To the reader: each result here is what a machine-learned model estimates the named functional would give, not a calculation or measurement. Some random noise has been added.

For v$_\text{Ga}$-v$_\text{Ga}$ in zinc-blende GaSb (F-43m, cubic), we find the estimated HSE06 E$_{bind}$ for neutral pair from neutral constituents (> 0 is attractive) to be 1.2 eV.
Turning to interstitial Al next to interstitial Li in zinc-blende SiGe (F-43m, an ordered alloy), the estimated HSE06 binding energy Eb (positive = bound) for neutral defects amounts to 0.91 eV.
As for the Au–S complex (Au_Si–S_i) in 3C-silicon carbide (F-43m, cubic), the binding energy E_b (neutral defects, energy cost of separating the pair) with estimated HSE06 comes out at about 2.9 eV.
What does estimated HSE06 give for the association energy (positive if bound) for neutral defects of P incorporated on the S sublattice neighboring a Ni interstitial in 2H-tungsten disulphide (P6₃/mmc, #194)? 1.70 eV.
Checked the estimated r2SCAN+rVV10 relaxed interfacial work of separation for an overlayer of RuAl(110) on Sr-ended SrHfO₃(101) with boron impurities at 4.5e14 cm⁻² at the buried interface (remark: this method failed a lab check: a work of adhesion's change between two substrates) and got 1.85 J/m².
Within the estimated HSE06 approximation, the E_bind (neutral pair from neutral constituents, > 0 is attractive) for a nearest-neighbor S_i–Br_O pair in quartz (silica) (P3_221, No. 154) takes the value 3.5 eV.
This section concerns the Ni(111)/Pt-ended PtCoO₂(0001) interface with titanium impurities at 8.3e14 cm⁻² (remark: this method has passed no lab check, and failed one on pairs that react), whose work of adhesion (energy per area to part the interface into relaxed surfaces, leaving the impurity where the energy is lower) in estimated r2SCAN+rVV10 is 3.9 J/m².
Estimated r²SCAN bulk-to-interface segregation energy for IrGa (relaxed from COD 1523837) on Si(111) with carbon occupying one Si site at the interface (remark: an idealized interface): -0.7 eV.
